Estimates for ideal, clean interfaces

When a film of ZrMo₂(111) on CuGaS₂(103) is calculated with estimated r2SCAN+rVV10 (remark: this method failed a lab check: work of separation), the interfacial work of separation is 3.38 J m-2.

When P63/mmc Ru(10-10) on C2/c LiTa3O8(010) is calculated with estimated r2SCAN+rVV10 (remark: this method failed a lab check: work of separation), the interfacial work of separation is 1.8 J m-2.